Machine-learning estimates, not calculations

Calculations on a complex of Hf occupying one O site and substitutional N on the O site at nearest-neighbour separation in polar orthorhombic HfO2 with ML-predicted HSE06 yield a stabilization energy of the pair in Hf_O(+4) + N_O(-1) → Hf_O–N_O(+3) of 1.89 eV.

With ML-estimated HSE06, we obtain for a single Nb atom replacing Ga next to the Li_i defect in wurtzite GaN a binding energy (positive if they attract) (Nb_Ga(+1) + Li_i(+1) → Nb_Ga–Li_i(+2)) of -0.29 eV.